ScZr3C3N (I4mm), (100) surface / ML-DFT (r2SCAN) / surface energy 1.59 J/m2
GaSb/CdS0.625Te0.375 on InP(001) / ML-HSE06 with spin–orbit coupling (remark: this method failed a lab check) / electron barrier from the first layer into the second -0.72 eV
amorphous Si2Y2O7 on monolayer MoS2 / ML-r²SCAN with hybrid band edges (remark: a learned potential made the glass; this method failed a lab check) / electron barrier 3.02 eV
K3VO(CO3)(O2)2 (Cm), at 300 K / ML-DFT (r2SCAN) / isotopically pure lattice thermal conductivity 0.88 W/(m K)
ordered NiIn0.25Ga1.75O4 (P-1) / ML-HSE06 with spin-orbit coupling where it matters, over all directions / mean electron effective mass 0.30 m_e
CoSbO4 (C2/m), Co vacancy / ML-r²SCAN with HSE06 band edges (remark: further charges may be stable) / transition level above valence band (0/-1) 1.75 eV
Sc2BeTe4 (Fd-3m) / ML-hybrid DFT (HSE06) / estimated band gap 0.25 eV
cubic rubidium selenide (110) deposited on 4H-CdBr2(0001) [4H polytype] / ML-r²SCAN+rVV10 (remark: this method failed a lab check) / work of separation 0.20 J/m²
In(101) on Y2SiO5(001) (X2 oxyorthosilicate structure) / ML-r²SCAN+rVV10 (remark: this method failed a lab check) / work of separation 0.73 J/m²
Ca2GaMoO6 (P2_1/c) / ML-r²SCAN+U / estimated band gap 1.20 eV
LaNi4Pt2 (P42/mnm), (211) surface / ML-DFT (r2SCAN) / surface energy 1.58 J/m2
amorphous As41Si4Se55 / an ML model of a learned potential / density 4.10 g/cm³